Surrogate-model predictions

The Si-on-O substitution paired with the Ni_i defect at nearest-neighbour distance in β-Ga2O3 was studied in ML-estimated HSE06 (remark: shallow levels aren't counted), where its +1/0 charge-state transition energy above the VBM equals 2.8 eV. Within estimated HSE06, an interstitial Fe atom paired with the H_i defect at nearest-neighbour distance in C in Fd-3m (remark: shallow levels aren't counted) is found to have a transition level above valence band (+1/0) of 2.99 eV. Within ML-predicted HSE06, an extra, interstitial carbon atom next to interstitial hydrogen in cubic ZnSe (remark: shallow levels aren't counted) is found to have a +1/0 ionization level above the VBM of 1.21 eV. Within ML-predicted HSE06, a vacant N site beside Be in place of one Si atom in beta-Si3N4 in P63/m (remark: shallow levels aren't counted) is found to have a thermodynamic charge transition level (-1/-2) from the valence band of 4.85 eV. C in place of one O atom paired with substitutional Mn on the Hf sublattice in monoclinic HfO2 in P21/c was studied in ML-estimated HSE06 (remark: shallow levels aren't counted), where its location of ε(+2/+1) above the valence band edge equals 2.78 eV. Within estimated HSE06, O on the N site next to interstitial Li in wurtzite GaN (remark: shallow levels aren't counted) is found to have a transition level above valence band (+2/0) of 3.09 eV. Within estimated HSE06, Be on Ce's site next to Cl on O's site in ceria (CeO2) in Fm-3m (remark: shallow levels aren't counted) is found to have a -1/-2 charge-state transition energy above the VBM of 3.46 eV. The Al_Y-Lu_Y complex in bixbyite Y2O3 was studied in ML-HSE06 (remark: shallow levels aren't counted), where its energy of the 0/-1 transition above the valence band top equals 5.31 eV.